Rough figures, taken from calculations and perturbed at random

formula  symmetry  case  theory  remark  result
monoclinic ZrO2  -  one Cl atom in place of a host O atom as a nearest neighbour of Sr on the Zr sublattice  approximate HSE06  -  +4/+3 level below the conduction band minimum 5.43 eV
wurtzite GaN  -  1NN complex of C on the N sublattice with a single C atom replacing N  approximate HSE06  -  transition level below conduction band (-1/-2) 1.81 eV
4H-SiC  P63mc  1NN complex of a vacancy on the Si sublattice with the F-on-C substitution  approximate HSE06  -  0/-1 level below the conduction band minimum 0.77 eV
α-Al2O3  -  Hf on Al's site next to Zr on Al's site  approximate HSE06  some electrons of Hf_Al–Zr_Al(-3) may be the host's own  distance of the -2/-3 level below the conduction band 0.08 eV